Estimated by a model fitted to DFT

At the ML-r2SCAN+rVV10 level, a hexagonal MoS2(0001)/AlN(0001)A junction shows an interfacial work of separation of 0.71 J m-2.

According to ML-r2SCAN+rVV10, a ScPt(110)/AlTaO4(010) junction (remark: this method failed a lab check: work of separation) has an interfacial work of separation of 2.08 J m-2.

At the ML-r2SCAN+rVV10 level, shcherbinaite-type V2O5(001) covered by AgMg(110) (remark: this method failed a lab check: a work of adhesion's change between two substrates) shows an interfacial work of separation of 2.02 J m-2.

At the ML-r2SCAN+rVV10 level, Pm-3m LuMg(100) on P63/mmc PdTe(0001) shows an interfacial work of separation of 4.03 J m-2.